Formula & Space group & Case & Functional & Remark & Result \\
\hline
Mg5Au2Ga5 & #12 & (100) face & ML-r²SCAN & - & adsorption energy E_ads of O at the r2SCAN level -1.4 eV \\
BaCu2OSe & Pnma & - & ML-HSE06+D3 & - & estimated E_gap 2.0 eV \\
YSc24Bi7O48 & #1 & - & ML-r²SCAN+rVV10 & - & effective hole mass 4 mₑ \\
Ti(0001) on CaTiO3(001) (orthorhombic perovskite structure) & - & - & ML-r²SCAN+rVV10 & this method failed a lab check & separation work 2.8 J m⁻² \\
SrCdF4 & P21/c & - & ML-r²SCAN & - & high-frequency dielectric constant 2.3 \\
HfBe18Si7Ge7N32 & #9 & - & ML-r²SCAN & - & G 159 GPa \\
Sb2O3 & Pccn & N on O's site & ML-r²SCAN with HSE06 band edges & further charges may be stable & E(+1/0) - E_VBM 0.5 eV \\
CuSTe & #12 & (100) face & an ML model of the study of adsorption in HSE06 (starting from r²SCAN's structures) & - & oxygen adsorption energy calculated with the HSE06 hybrid functional 1.9 eV \\